a-Hf₀.₈₄Sc₀.₁₆O₁.₉₂
functional: ML-r²SCAN with HSE06's shift
remark: a learned potential made the glass; this method failed a lab check
predicted Tauc gap: 5.46 eV

Fe7Ge16OsPd8S8 (space group I-4m2)
functional: ML-r²SCAN
formation energy per atom: -0.23 eV/atom